# Approximate values from a learned model for possibly hypothetical materials (not simulated directly)

| Crystal | Symmetry | System | Functional | Remark | Result |
|---|---|---|---|---|---|
| 51.1SnO2·28.4ZnO·13.6In2O3·6.8WO3 glass | - | - | ML-r2SCAN+rVV10 | a learned potential made the glass | energy of formation -1.77 eV/atom |
| ZnBeS2 | Pna21 | (010) surface | ML-DFT-r2SCAN | - | NH3 adsorption energy (r2SCAN) -1.21 eV |
| Mo2ZnB2 | P4/mbm | - | ML-DFT-r2SCAN | - | predicted band gap E_g 0.00 eV |
| InSiPSe | P63mc | - | ML-r2SCAN+rVV10 | - | α_V/3 at 300 K 7.6 10⁻⁶/K |
| Sr2ZrN | P4/mmm | - | ML-r2SCAN+rVV10 | - | B_0 38.0 GPa |
| face-centered cubic Pt | - | dilute limit of Ge doping | ML-DFT-r2SCAN | - | solution energy relative to the elemental solute -0.72 eV |
| Al2GeTe | I-42d | Y-for-Al substitution | an ML model of the study of a defect (r2SCAN+rVV10, against HSE06's band edges, with one trapped carrier's self-interaction removed) | further charges may be stable | E_f(defect) at E_F = (E_V + E_C)/2 for the most favorable chemical potentials 2.48 eV |
| 86.4TiO2·13.6Ga2O3 glass | - | - | ML-DFT-r2SCAN | a learned potential made the glass | static k value 25.1 |